# A fitted model's guesses (not first-principles results)

When hexagonal LiO(0001)/cubic ZnTe(110) is calculated with ML-r2SCAN+rVV10 with HSE06 band edges, the band offset VBM(LiO) − VBM(ZnTe) is 0.60 eV.
When orthorhombic PbZrO3(001)/hexagonal InGaO3(11-20) is calculated with ML-r2SCAN+rVV10 with HSE06 band edges, the band offset VBM(PbZrO3) − VBM(InGaO3) is 0.85 eV.
When rhombohedral MoS2(0001)/rhombohedral MgAl2Se4(0001) is calculated with ML-r2SCAN+rVV10 with HSE06 band edges, the band offset VBM(MoS2) − VBM(MgAl2Se4) is -0.31 eV.
When trigonal CaMg2As2(0001)/tetragonal PdS(001) is calculated with ML-r2SCAN+rVV10 with HSE06 band edges, the band offset VBM(CaMg2As2) − VBM(PdS) is 0.60 eV.
We ran ML-r2SCAN+rVV10 with HSE06 band edges on Cmc21 Mg2PN3(100) on Pnnm OsAs2(010) and found that its band offset VBM(Mg2PN3) − VBM(OsAs2) is -0.26 eV.
When cubic Sr3BiN(110)/monoclinic Ga2O3(100) is calculated with ML-r2SCAN+rVV10 with HSE06 band edges, the band offset VBM(Sr3BiN) − VBM(Ga2O3) is 4.26 eV.
When rhombohedral KSmS2(10-14)/tetragonal MgSiAs2(100), fit 2 is calculated with ML-r2SCAN+rVV10 with HSE06 band edges (remark: 4f levels left out), the band offset VBM(KSmS2) − VBM(MgSiAs2) is -1.45 eV.
We ran ML-r2SCAN+rVV10 with HSE06 band edges on trigonal PtS2(0001)/orthorhombic BaSiO3(001) and found that its band offset VBM(PtS2) − VBM(BaSiO3) is 0.87 eV.
When Fm-3m Rb2Te(110) on Fd-3m Ge(110) is calculated with ML-r2SCAN+rVV10 with HSE06 band edges, the band offset VBM(Rb2Te) − VBM(Ge) is -1.88 eV.
We ran ML-r2SCAN+rVV10 with HSE06 band edges on Fm-3m ZrO2(111) on Pa-3 RuTe2(110) and found that its band offset VBM(ZrO2) − VBM(RuTe2) is -2.42 eV.
When cubic MgIn2S4(100)/cubic Si(100), fit 3 is calculated with ML-r2SCAN+rVV10 with HSE06 band edges, the band offset VBM(MgIn2S4) − VBM(Si) is -1.62 eV.
We ran ML-r2SCAN+rVV10 with HSE06 band edges on rhombohedral Al2O3(01-12)/BaSeO4(010) (Cmcm) and found that its band offset VBM(Al2O3) − VBM(BaSeO4) is 1.20 eV.
We ran ML-r2SCAN+rVV10 with HSE06 band edges on rhombohedral Al2O3(0001)/cubic Si(111) and found that its band offset VBM(Al2O3) − VBM(Si) is -3.84 eV.
When Cmcm TlI(001) on F-43m InP(110) is calculated with ML-r2SCAN+rVV10 with HSE06 band edges, the band offset VBM(TlI) − VBM(InP) is -0.75 eV.
When R-3c AlF3(01-12) on P21/c Ba3As14(010) is calculated with ML-r2SCAN+rVV10 with HSE06 band edges, the band offset VBM(AlF3) − VBM(Ba3As14) is -6.38 eV.
When tetragonal CuAlS2(110)/tetragonal CuInSe2(110) is calculated with ML-r2SCAN+rVV10 with HSE06 band edges, the band offset VBM(CuAlS2) − VBM(CuInSe2) is -0.56 eV.
When hexagonal MoS2(0001)/cubic SrTiO3(100), fit 2 is calculated with ML-r2SCAN+rVV10 with HSE06 band edges, the band offset VBM(MoS2) − VBM(SrTiO3) is 1.25 eV.
When F-43m AlSb(110) on Fm-3m RbBr(100), fit 2 is calculated with ML-r2SCAN+rVV10 with HSE06 band edges, the band offset VBM(AlSb) − VBM(RbBr) is 2.70 eV.
We ran ML-r2SCAN+rVV10 with HSE06 band edges on Pnma Mg2SiO4(101) on Fm-3m CaO(100) and found that its band offset VBM(Mg2SiO4) − VBM(CaO) is -0.97 eV.
When Fm-3m CaTe(100) on P-43m Cu3TaSe4(110), fit 2 is calculated with ML-r2SCAN+rVV10 with HSE06 band edges, the band offset VBM(CaTe) − VBM(Cu3TaSe4) is 0.39 eV.
We ran ML-r2SCAN+rVV10 with HSE06 band edges on orthorhombic Bi2TeO6(010)/tetragonal Ba2ZrO4(001) and found that its band offset VBM(Bi2TeO6) − VBM(Ba2ZrO4) is 0.03 eV.
When C2/c Bi2Se3O10(110) on P42/nmc HfO2(101) is calculated with ML-r2SCAN+rVV10 with HSE06 band edges, the band offset VBM(Bi2Se3O10) − VBM(HfO2) is -0.04 eV.
We ran ML-r2SCAN+rVV10 with HSE06 band edges on F-43m TiNiSn(110) on Fm-3m K2SnCl6(110), fit 2 and found that its band offset VBM(TiNiSn) − VBM(K2SnCl6) is 3.03 eV.
When trigonal GeO2(10-10)/monoclinic Ca3WO6(001) is calculated with ML-r2SCAN+rVV10 with HSE06 band edges, the band offset VBM(GeO2) − VBM(Ca3WO6) is -0.87 eV.